Estimates from a network trained on simulations for materials that may not exist (not first-principles results):

Ti3Ge (110)/Ba3As2O8 (0001) interface; ML-r²SCAN+rVV10; shortest interatomic distance across the interface 2.0 Å
P6/mmm MgB2(10-10) on P63/mmc Zr2InN(0001); ML-r²SCAN+rVV10; shortest interatomic distance across the interface 2.3 Å
ZrTe3 (10-1)/Sc2Si2O7 (110) interface; ML-r²SCAN+rVV10; shortest interatomic distance across the interface 2.5 Å
Ca2Si (001)/t-ZrO2 (100) interface, lattice match 3; ML-r²SCAN+rVV10; shortest interatomic distance across the interface 2.2 Å
TiO2 (100) (P42/mnm)/Ti (0001) interface; ML-r²SCAN+rVV10; shortest interatomic distance across the interface 2.0 Å
Fm-3m RbF(100) on I4/m Ga2Te5(100); ML-r²SCAN+rVV10; shortest interatomic distance across the interface 3.6 Å
Ru5Si3 (010)/YPO4 (100) interface, lattice match 3; ML-r²SCAN+rVV10; shortest interatomic distance across the interface 1.9 Å
Cu (100)/NiWO4 (120) interface; ML-r²SCAN+rVV10; shortest interatomic distance across the interface 2.0 Å
ferroelectric orthorhombic HfO2 (110)/InGaP2 (100) [zincblende (110)] interface; ML-r²SCAN+rVV10; shortest interatomic distance across the interface 1.9 Å
ZnFe2O4 (100)/CdTe (110) interface; ML-r²SCAN+rVV10; shortest interatomic distance across the interface 2.2 Å
PbS (100)/Sc2O2S (0001) interface; ML-r²SCAN+rVV10; shortest interatomic distance across the interface 2.7 Å
PtS (101)/monoclinic HfZrO4 (10-2) [ferroelectric hafnia (210)] interface; ML-r²SCAN+rVV10; shortest interatomic distance across the interface 2.1 Å
Fddd TiGe2(010) on Pm-3m CuAu3(110); ML-r²SCAN+rVV10; shortest interatomic distance across the interface 2.4 Å
CaO2 (001)/In2Ge2O7 (010) interface; ML-r²SCAN+rVV10; shortest interatomic distance across the interface 2.2 Å
Zr2Si (211)/InAs (110) interface; ML-r²SCAN+rVV10; shortest interatomic distance across the interface 2.5 Å
P-6m2 MoP(10-10) on I4/mmm Ba4Sb2O(001); ML-r²SCAN+rVV10; shortest interatomic distance across the interface 2.9 Å
R3m InSe(0001) on I4/mcm Cr5B3(112); ML-r²SCAN+rVV10; shortest interatomic distance across the interface 2.3 Å
Ca2SiO4 (100)/TiAl (101) interface; ML-r²SCAN+rVV10; shortest interatomic distance across the interface 2.0 Å
SrRuO3 (010)/ZnAs (100) interface; ML-r²SCAN+rVV10; shortest interatomic distance across the interface 2.0 Å
Au (110)/Ca2V2O7 (100) interface; ML-r²SCAN+rVV10; shortest interatomic distance across the interface 2.2 Å
I41/amd Sn(100) on Cmc21 Sr2Nb2O7(010), fit 2; ML-r²SCAN+rVV10; shortest interatomic distance across the interface 2.5 Å
Im-3m Nb(110) on I41/a BaWO4(001); ML-r²SCAN+rVV10; shortest interatomic distance across the interface 2.1 Å
LaCuO2 (01-12)/cubic CuI (110) interface; ML-r²SCAN+rVV10; shortest interatomic distance across the interface 1.9 Å
I4/mmm Gd2BiO2(103) on Pm-3m RuAl(100); ML-r²SCAN+rVV10; shortest interatomic distance across the interface 2.0 Å
CaAg (010)/Ag (111) interface, lattice match 4; ML-r²SCAN+rVV10; shortest interatomic distance across the interface 2.8 Å
Cu2ZnSnSe4 (100)/tetragonal PbTiO3 (100) interface; ML-r²SCAN+rVV10; shortest interatomic distance across the interface 2.6 Å
Sc4C3 (100)/BaNbO3 (100) interface; ML-r²SCAN+rVV10; shortest interatomic distance across the interface 2.0 Å
Mg (0001)/ZrSe2 (0001) interface; ML-r²SCAN+rVV10; shortest interatomic distance across the interface 2.7 Å
WN (10-10)/CuInSe2 (110) interface, lattice match 2; ML-r²SCAN+rVV10; shortest interatomic distance across the interface 2.2 Å
Pm-3m YbPd(110) on P21/c PrCuS2(001); ML-r²SCAN+rVV10; shortest interatomic distance across the interface 2.5 Å
MgTe2O5 (110)/NbO2 (101) interface; ML-r²SCAN+rVV10; shortest interatomic distance across the interface 1.9 Å
hexagonal YSi2 (10-11)/Cu2ZnGeTe4 (001) interface; ML-r²SCAN+rVV10; shortest interatomic distance across the interface 2.3 Å